Within ML-r2SCAN, Pt3Bi2Sb in R-3m is found to have a bulk modulus B of 124 GPa.